At the ML-r2SCAN+U level, Ba13Mn8O30 in P-1, triclinic shows an average electron effective mass of 22.7 m0.

According to ML-r2SCAN+rVV10, melt-quenched amorphous Si7Se93 (remark: a learned potential made the glass) has a Young's modulus (Y) of 11.4 GPa.

At the ML-r²SCAN level, amorphous SiO2/HfO2 with an oxide layer of 75% In and 25% Ba (remark: a learned potential made the glass; this method failed a lab check; the HfO2 is largely crystalline) shows a V_t shift of -0.603 V.

According to ML-r²SCAN, the crystalline Cr3Tc–a-Al2O3 interface (remark: a learned potential made the glass; this method failed a lab check) has an effective metal work function of 4.31 eV.

According to ML-RPBE, a (001)-oriented La2Sb2Al surface in Immm, orthorhombic has an O adsorption energy (RPBE) of -1.52 eV.

At the ML-r²SCAN level, GaNi4Nb in P6/mmm, hexagonal shows a plasma energy ħω_p of 3.79 eV.

At the ML-HSE level, ScVZn9W3O22 in I41/amd, tetragonal shows a static dielectric constant κ of 25.4.

According to ML-r2SCAN+rVV10, PtGe2(101) grown on NbRuSb(110) (remark: this method failed a lab check) has a work of separation per unit area of 2.57 J/m2.